orthorhombic Ba$_{2}$MgSbAs (space group Cmc2$_{1}$, orthorhombic) was studied in ML-r²SCAN+rVV10, where its atomization energy per atom with SOC equals 3.61 eV per atom.
tetragonal Zr$_{2}$PtI (space group P4/mmm, tetragonal) was studied in ML-r2SCAN, where its second-order elastic constant C$_{12}$ equals 57 GPa.
Na2Se2S (space group C2/m) was studied in ML-r²SCAN+rVV10, where its second-order elastic constant C$_{66}$ equals 12.1 GPa.
Within ML-r2SCAN, RbLuS2 (space group R-3m) is found to have a binding energy of the electron polaron of 68 meV.
Within ML-r²SCAN and r²SCAN+rVV10, rhombohedral ordered Mg$_{0.5}$Cd$_{3.5}$BiSb$_{7}$I$_{8}$ (space group R$\bar{3}$m, rhombohedral) is found to have an ε$_{ion}$ of 5.5.
trigonal Pb$_{2}$NiCoGe$_{2}$O$_{8}$ (space group P3, trigonal) was studied in ML-r²SCAN+U, where its net magnetization equals 0.038 T.
Within ML-HSE06, triclinic AgBePS$_{4}$ (space group P1, triclinic) is found to have a n$_{max}$ − n$_{min}$ of 0.087.
tetragonal Nb$_{2}$GaPd (space group P4/mmm, tetragonal) was studied in ML-r2SCAN, where its Fermi-surface rms average of v$_{F}$ equals 5.63 ×10⁵ m/s.
Within ML-r2SCAN, hexagonal La$_{2}$Fe$_{5}$Ni$_{3}$B$_{2}$ (space group P6mm, hexagonal) is found to have a longitudinal sound velocity of 5.41 km s⁻¹.
Within ML-r2SCAN, hexagonal FeC$_{2}$ (space group P6$_{3}$/mmc, hexagonal) is found to have a Pugh's ratio B/G of 1.57.
orthorhombic Ra$_{4}$Sr$_{2}$Sc$_{2}$GaTe$_{3}$ (space group Pca2$_{1}$, orthorhombic) was studied in ML-r2SCAN, where its DOS at the Fermi level equals 0.341 per eV per atom.
Within ML-r²SCAN+rVV10, C10H6CoN6NaO8 (space group P-1) is found to have a m$_{h}$* (DOS) of 12.6 m0.
Zr(0001) on MgF$_{2}$(100) was studied in ML-r²SCAN+rVV10 with HSE06 band edges (remark: this method failed a lab check), where its Schottky barrier Φ$_{p}$ equals 7.44 eV.
Within ML-r2SCAN, Sc3TeAl3P2 (space group P-62m) is found to have a visible transmittance T$_{vis}$ at a film thickness of 10 nm of 24.9 %.
In2GaBiS8 (space group P-1) was studied in ML-r²SCAN+U, where its m$_{h}$* along c equals 1.78 m0.
orthorhombic PVOF$_{3}$ (space group Pbam, orthorhombic) was studied in ML-r²SCAN+U and HSE06, where its electronic contribution to the polarizability equals 6.8 Å³ per formula unit.